These calculated values have been blurred a little, so none is exact.

[approximate DFT-r2SCAN] The interface segregation energy with respect to a bulk-like site in Si0.5Ge0.5 for Si0.5Ge0.5 on (110) Si with B substitution for either Ge or Si at the interface (1.19×10¹⁴ per cm²) (remark: the alloy is an ordered stand-in) is 0.1 eV.
The entry for carbon occupying Ge or Si lattice sites at the interface of germanium on (111)-oriented silicon (1.95×10¹⁴ per cm²) records the approximate DFT-HSE06 energy change on moving the impurity from bulk germanium to the interface as about -0.15 eV.
Based on approximate DFT-r2SCAN, the interface segregation energy with respect to a bulk-like site in GaAs for the P-on-As substitutional defect at the interface of Al0.5Ga0.5As on (001)-oriented GaAs (0.78×10¹⁴ per cm²) is estimated at -0.03 eV.
Approximate DFT-r2SCAN predicts the interface segregation energy with respect to a bulk-like site in In0.5Ga0.5As for substitutional Ge on the Ga or In site at the In0.5Ga0.5As/InP(001) heterointerface (0.72×10¹⁴ per cm²) to be about 0.07 eV.
Here the interface segregation energy with respect to a bulk-like site in Si0.5Ge0.5 for substitutional S on Ge or Si sites at the Si0.5Ge0.5/Ge(001) interface (1.55×10¹⁴ per cm²) (remark: the alloy is an ordered stand-in) is given by approximate DFT-HSE06 as 0.02 eV.
Within the approximate DFT-r2SCAN approximation, the interface segregation energy with respect to a bulk-like site in GaN for the Sb-on-N substitutional defect at the interface of In0.25Ga0.75N on (0001)-oriented GaN (2.85×10¹⁴ per cm²) takes the value -0.68 eV.
The table lists the approximate DFT-HSE06 interface segregation energy with respect to a bulk-like site in GaN for substitutional Sn on the Al or Ga site at the AlN/GaN(0001) heterointerface (2.85×10¹⁴ per cm²) as about 0.11 eV.
The approximate DFT-r2SCAN data give the interface segregation energy with respect to a bulk-like site in Si0.75Ge0.25 for Mg in place of Ge or Si at the interface of Si0.75Ge0.25 on Si(001) (0.84×10¹⁴ per cm²) (remark: the alloy is an ordered stand-in) as 0.03 eV.
Based on approximate DFT-r2SCAN, the interface segregation energy with respect to a bulk-like site in In0.5Ga0.5As for substitutional Be on the Ga or In site at the In0.5Ga0.5As/InP(001) heterointerface (1.43×10¹⁴ per cm²) is estimated at about -0.03 eV.
For the N-on-As substitutional defect at the interface of In0.5Al0.5As on (001)-oriented In0.5Ga0.5As (1.44×10¹⁴ per cm²), the interface segregation energy with respect to a bulk-like site in In0.5Al0.5As expected from approximate DFT-r2SCAN is 0.1 eV.
